Output of a DFT surrogate (not first-principles results).

When CaLaAl2Si4 [P-3m1, #164] is calculated with ML-r2SCANh, the magnetization M is 0.000 μ_B/atom.

We ran ML-r2SCAN+rVV10 on C2H8SrO6P2 [C2/c, #15] and found that its lattice vibrational free energy at 298 K is 165 meV/atom.

When Sr5(VO4)3F [P-1] is calculated with ML-HSE06 hybrid DFT, the birefringence is 0.015.

We ran ML-r2SCAN meta-GGA on Pd2La5In3 [Ibam, #72] and found that its maximum ρλ over the transport axes is 44.2 ×10⁻¹⁶ Ω m².

When Ba2NiP2 [C2/m] is calculated with ML-r2SCAN+rVV10, the longitudinal speed of sound is 4.34 km/s.

When CaLaVO4 [Cc, #9] is calculated with ML-r2SCAN+U and HSE06, the maximum longitudinal piezoelectric modulus e is 0.62 C m⁻².

When CaNi3Ge2 [P6_3/mmc, #194] is calculated with ML-r2SCAN meta-GGA, the reflectance (λ = 450 nm) is 40.2 %.

When La2Au4ZnSi3 [P-4m2, #115] is calculated with ML-r2SCAN meta-GGA, the fraction of incident sunlight absorbed by an opaque specimen is 43.7 %.

We ran ML-r2SCAN+rVV10 shifted to the HSE06 gap on H2C3SN2O2 [P-1, #2] and found that its estimated offset of the absorption onset above the band gap is 0.081 eV.

We ran ML-r2SCAN+rVV10 and r2SCAN on Ba2MgBiAs [Cmc2_1, #36] and found that its hole Fröhlich coupling constant is 0.90.

When Al2V4Ru7Pt14 [P-31m, #162] is calculated with ML-r2SCAN+rVV10, the energy of the lowest non-ferromagnetic order relative to the ferromagnetic state is -3 meV per magnetic atom.

When Ag3NbTe2O2 [Cmm2, #35] is calculated with ML-r2SCAN+rVV10 and r2SCAN, the maximum longitudinal piezoelectric voltage coefficient g33* is 128 mV m/N.

We ran ML-r2SCAN with HSE06 band edges on a Br_O center in lanthanum oxyfluoride [P4/nmm, #129] (at the chemical potential limit most favorable to the defect) (remark: further charges may be stable) and found that its formation energy (charge -1, Fermi level at VBM) is 8.66 eV.

When Mg10Cu2AgRh2Au5 [Pbam, #55] is calculated with ML-r2SCAN meta-GGA, the smallest principal Drude plasma energy ħω_p is 5.74 eV.

We ran ML-r2SCAN meta-GGA on TaW2Ge [P4/nmm, #129] and found that its real part of the dielectric function at 633 nm is 9.0.

When Si3TeSe8 [R-3m, #166] is calculated with ML-r2SCAN+rVV10, the lattice vibrational free energy at 600 K is -157 meV/atom.